Throughout this document, values are a machine-learned model's estimates of what the named functional would produce, not calculations or measurements. Some random noise has been added.

The pair binding energy that surrogate HSE06 assigns to GaP with the C_i defect sitting right next to one H atom in place of a host P atom (remark: all defects neutral) is 3.5 eV.
The surrogate r2SCAN data give the relaxed work of separation (cost per unit area of detaching the film, with the impurity on the more favourable face) for the NiAl(110)/B-ended aluminium diboride-type ZrB2(0001) boundary decorated with 1.0e15 B atoms per square centimetre (remark: not checked against measurements) as 2.2 J/m2.
Density functional theory with surrogate HSE06 puts the defect binding energy (pair and separate parts all uncharged, positive means bound) for Cr at an interstitial site adjacent to Hf occupying one Ge site in SiGe, ordered as zinc blende (the real alloy is random) at 1.0 eV.
In the surrogate HSE06 description of one Hf atom in an interstitial position and In occupying one Si site side by side in Si (Fd-3m), the pair binding energy (neutral charge states, negative if unbound) is 1.64 eV.
Density functional theory with surrogate r2SCAN puts the interfacial segregation energy (energy at the preferred interface site, taking the semiconductor interior as zero) for a single Al interstitial at the plane of contact between amorphous In0.9P0.1O1.6 and Si(001) (remark: an idealized interface; a learned potential made the glass) at about -6.7 eV.
The defect-defect binding energy obtained with surrogate HSE06 for the Ge vacancy in SiGe (F-43m) after capturing one Cu atom in an interstitial position (remark: all defects neutral) is 3.0 eV.
The predicted relaxed work of adhesion for the Au(001)/VN(110) (rock salt structure) junction incorporating Mn at an areal density of 11.3 nm^-2 (remark: not checked against measurements), using surrogate r2SCAN, is 3.1 J/m².
The surrogate HSE06 prediction for the overall binding energy of the vacancy-centred SbPV cluster in germanium (remark: all defects neutral) is 3.0 eV.
Within the surrogate r2SCAN approximation, the dopant segregation energy (positive if the dopant prefers the semiconductor interior to every interface site) for a single Fe interstitial at the amorphous Sc0.9Al0.1O1.5/Si(001) interface (remark: an idealized interface; a learned potential made the glass) takes the value -0.64 eV.
For LiF(110) (rock salt structure) coated with Nb(110), with O at 1/3 monolayer coverage at the boundary (remark: this method failed a lab check: a work of adhesion's change between two substrates), surrogate r2SCAN+rVV10 gives the work of separation as about 0.8 J/m2.
If surrogate r2SCAN is used for the Ta(110)/Ta2O5(100) (B-type pentoxide structure) boundary decorated with Mn at a coverage of 0.60 ML (remark: not checked against measurements), the resulting work of separation (relaxed, with the impurity staying on whichever surface gives the lower energy) is 2.1 J/m².
Result for the C interstitial at the NiSi (MnP type)/Ge(111) interface (remark: an idealized interface), surrogate r2SCAN level, bulk-to-interface transfer energy (dopant energy at the best interface site minus that in the semiconductor): about -1.5 eV.
For Pt(111)/B-ended rhenium diboride-type ReB2(0001) with O at an areal density of 5.9 nm^-2 between film and substrate (remark: not checked against measurements), surrogate r2SCAN gives the relaxed separation energy per unit area as 1.36 J/m2.
